ML estimates for real and hypothetical materials.

1. P63/mmc Zr2InN(0001) on I-42m Cu2ZnGeS4(110): ML-r2SCAN+rVV10 with HSE06 band edges (remark: this method failed a lab check) electron barrier 0.62 eV